Rough figures, taken from calculations and perturbed at random

approximate HSE06 gives a Ge_Al center in w-aluminum nitride a transition level above valence band (+1/-1) of 4.39 eV.